Estimated by a model fitted to DFT

According to ML-predicted HSE, I at the O position paired with Ba at the Hf position in monoclinic hafnia has an association energy (positive means attraction) for (Ba_Hf-I_O)^+1 formed from Ba_Hf^0 + I_O^+1 of 2.08 eV.

According to ML-predicted HSE, a Co interstitial defect paired with Cl at the C position in 4H-silicon carbide has an association energy (positive means attraction) for neutral pair from neutral constituents of 1.37 eV.